# ML estimates for real and hypothetical materials

compound & space group & theory & remark & predicted band gap [eV] \\
\hline
Cd2 Ge5 Mg3 Rh6 Zn4 & Cm, No. 8 & ML-DFT-r2SCAN & - & 0.00 \\
Sr10Bi4O3 & I4/mmm & ML-r²SCAN+rVV10 & - & 0.00 \\
CdGa2Te4 (cadmium gallium telluride) & I-4, No. 82 & ML-optB86b-vdW & - & 1.04 \\
As1 Er1 O4 & I41/amd, No. 141 & ML-DFT-r2SCAN & 4f levels left out & 4.89 \\
PdGe (palladium monogermanide) & P63/mmc, No. 194 & ML-DFT-r2SCAN & - & 0.00 \\
CdIn4Sb4Te & R3m & ML-r²SCAN+rVV10 & - & 0.13 \\
Gd1 Pb1 Te1 & P-62m, No. 189 & ML-DFT-r2SCAN & - & 0.00 \\
BiNbSb5 & P31 & ML-r²SCAN+rVV10 & - & 0.00 \\
Mo1 O5 Sc2 & P-1, No. 2 & ML-DFT-r2SCAN & - & 0.42 \\
Fe1 Li1 Mn2 O4 & Ama2, No. 40 & ML-r²SCAN+U & - & 1.62 \\
Bi5 Pd1 Tm2 & P4/mmm, No. 123 & ML-DFT-r2SCAN & 4f levels left out & 0.00 \\
Cd2 Hg1 Se3 & I-4m2, No. 119 & ML-r²SCAN+rVV10 & - & 0.38 \\